At the ML model of the study of adsorption in HSE06 (starting from r²SCAN's structures) level, the (301) surface of Ni5Pt4 (I4/mmm) shows a HSE06 adsorption energy of OH of -0.01 eV.
At the ML-BEEF-vdW, on RPBE's structures level, a (10-11)-oriented surface of rhombohedral NdS8W6 (#148) shows a BEEF-vdW oxygen adsorption energy E_ads of -0.14 eV.
At the ML-r2SCAN level, the (001) surface of Hf5Pt25Sb8 (I4/m) shows a r2SCAN Ead(CO) of -0.79 eV.
At the ML-RPBE level, a (100)-oriented surface of orthorhombic GaPd5Pt11Sn3Th (#62) shows a S adsorption energy (RPBE) of -1.22 eV.
At the ML-RPBE level, a (110)-oriented surface of tetragonal In6Ir4La (#121) shows a N adsorption energy (RPBE) of -0.14 eV.
At the ML-RPBE level, a (10-10)-oriented surface of hexagonal CGaZr2 (#194) shows a N adsorption energy (RPBE) of -1.37 eV.
According to ML-RPBE, a (101)-oriented surface of orthorhombic Ag3Au5La2 (#72) has a H adsorption energy (RPBE) of -0.03 eV.
At the ML-RPBE level, a (01-12)-oriented surface of rhombohedral Si8Ta3Y5 (#166) shows a H adsorption energy (RPBE) of -0.52 eV.
At the ML-r2SCAN level, a (0001)-oriented surface of rhombohedral BZr18 (#166) shows a r²SCAN ΔE_ads(Cl) of -3.04 eV.
According to ML-RPBE, a (10-1)-oriented surface of monoclinic Al3Au3Ca (#11) has a N adsorption energy (RPBE) of -0.45 eV.
At the ML-RPBE level, a (201)-oriented surface of orthorhombic AuPd4Te (#65) shows a N adsorption energy (RPBE) of 1.53 eV.
At the ML model of the study of adsorption in HSE06 (starting from r²SCAN's structures) level, a (10-10)-oriented surface of hexagonal C2STi4Zn (#187) shows a ΔE_S* (HSE06) of -2.74 eV.
At the ML-RPBE level, a (100)-oriented surface of orthorhombic H3NiY (#63) shows a H adsorption energy (RPBE) of -0.25 eV.
According to ML-RPBE, the (111) surface of Zr5Os4Ag (P4/mmm) has a H adsorption energy (RPBE) of -0.94 eV.
According to an ML model of the study of adsorption in HSE06+D4 (starting from r²SCAN+rVV10's structures), a (221)-oriented surface of cubic CoGa2Li (#225) has a ΔE_S* (HSE06+D4) of -1.94 eV.
According to ML-r2SCAN, a (103)-oriented surface of tetragonal BiO2Y2 (#139) has a r²SCAN ΔE_ads(F) of -2.21 eV.
According to an ML model of the study of adsorption in HSE06+D4 (starting from r²SCAN's structures), a (010)-oriented surface of orthorhombic AlBaLaO4 (#19) has a ΔE_F* (HSE06+D4) of -0.35 eV.
At the ML-RPBE level, the (10-14) surface of Nb7InSn13 (R3) shows a RPBE adsorption energy of COOH of -1.05 eV.
According to ML-RPBE, the (10-10) surface of ZrCuGa (P63/mmc) has an O adsorption energy (RPBE) of -2.15 eV.
According to an ML model of the study of adsorption in HSE06+D4 (starting from r²SCAN's structures), a (001)-oriented surface of tetragonal neodymium oxytelluride (Nd2O2Te) (#139) has an adsorption energy E_ads of OH calculated using HSE06 with the D4 dispersion correction of 0.38 eV.
According to ML-RPBE, the (130) surface of BaLuCuS3 (Cmcm) has a RPBE adsorption energy of CO of -0.46 eV.
At the ML model of the study of adsorption in HSE06+D4 (starting from r²SCAN's structures) level, a (111)-oriented surface of cubic elemental iron (Fe) (#229) shows an adsorption energy E_ads of CO calculated using HSE06 with the D4 dispersion correction of -2.14 eV.
At the ML-RPBE level, the (100) surface of Ni3Pd5Ca2 (P4/mbm) shows a H adsorption energy (RPBE) of -0.52 eV.
At the ML-r2SCAN level, a (11-22)-oriented surface of hexagonal InPd3Sr2 (#194) shows a r²SCAN ΔE_ads(O) of -0.95 eV.
According to an ML model of the study of adsorption in HSE06 (starting from r²SCAN's structures), a (010)-oriented surface of orthorhombic Ba3Ca2Hf4O13 (#63) has a ΔE_H* (HSE06) of 0.94 eV.
According to an ML model of the study of adsorption in HSE06 (starting from r²SCAN+rVV10's structures), a (0001)-oriented surface of trigonal calcium disilicide (CaSi2) (#164) has a ΔE_O* (HSE06) of -1.54 eV.
At the ML-r2SCAN level, a (10-1)-oriented surface of monoclinic Ga2Mg3Sc (#11) shows a r2SCAN Ead(OH) of -1.96 eV.
According to ML-BEEF-vdW, on RPBE's structures, a (10-2)-oriented surface of monoclinic MoNa2O6U (#14) has a BEEF-vdW hydrogen adsorption energy E_ads of -0.44 eV.
At the ML-r2SCAN level, a (111)-oriented surface of tetragonal AuCuPt4 (#123) shows a r2SCAN Ead(NH2) of -0.08 eV.
According to an ML model of the study of adsorption in HSE06+D4 (starting from r²SCAN's structures), a (10-11)-oriented surface of rhombohedral CaGe2HfS6 (#146) has a ΔE_O* (HSE06+D4) of 1.02 eV.
According to ML-RPBE, a (21-30)-oriented surface of hexagonal LiLuSn (#186) has a Cl adsorption energy (RPBE) of -2.70 eV.
At the ML-r2SCAN level, a (001)-oriented surface of orthorhombic B4Co2W (#71) shows a r²SCAN ΔE_ads(O) of -0.29 eV.